Estimated by a model fitted to DFT

ML-predicted r2SCAN+rVV10 gives Fd-3m PrMg2(111) on C2/m TiO(20-1) a work of separation of 1.84 J/m².